These calculated values have been blurred a little, so none is exact

We ran approximate HSE06 on strontium substituting for zirconium paired with tantalum at a zirconium site in monoclinic ZrO2 and found that its depth of the -1/-2 level below the CBM is 0.13 eV.

We ran approximate HSE06 on the Ca_Ga-In_Ga pair in wurtzite GaN and found that its transition level for 0/-1 relative to the VBM is 0.77 eV.

When C on Si's site next to F on C's site in 4H-SiC is calculated with approximate HSE06, the transition level above valence band (+1/0) is 2.09 eV.

We ran approximate HSE06 on a complex of S at a site normally held by O and the H_i defect at nearest-neighbour separation in monoclinic HfO2 (remark: S_O–H_i(+7) is lower with its parts further apart; S_O–H_i(+7) may not be converged; the host may rearrange around S_O(+6); S_O(+6) may not be converged; a level of S_O–H_i may be missing) and found that its binding energy of the complex formed via S_O(+6) + H_i(+1) → S_O–H_i(+7) is -0.93 eV.